Learned estimates of DFT results for known or invented materials (not simulated directly)

orthorhombic Sn3MoGa (110) [Cmcm]; ML-r2SCAN; workfunction: 4.28 eV
orthorhombic Ti2AuC (041) [Cmcm]; ML-r2SCAN; workfunction: 4.06 eV
cubic RuZn3 (211) [Pm-3m]; ML-r2SCAN; workfunction: 4.42 eV
tetragonal SrLa3V4O16 (001) [P-4m2]; ML-r2SCAN; workfunction: 6.75 eV
Ba2PtGe2 [C2/m], (001) surface; ML-PBEsol; workfunction: 2.28 eV
rhombohedral Mg2PdIn3 (10-17) [R-3m]; ML-r2SCAN; workfunction: 3.94 eV
triclinic ordered W0.5Mo0.5O2 (-111) [P-1]; ML-PBEsol; workfunction: 4.37 eV
Lu2B3O7 [P63/mmc], (0001) surface; ML-r2SCAN; workfunction: 3.29 eV